Within ML-r²SCAN, In$_{4}$Cu$_{3}$Ni$_{2}$Ag$_{3}$ (Amm2) is found to have a predicted band-gap energy of 0.00 eV.
Within ML-r²SCAN, Sc$_{2}$ZrPt$_{3}$ (Cmmm) is found to have a plasma frequency of 6.01 eV.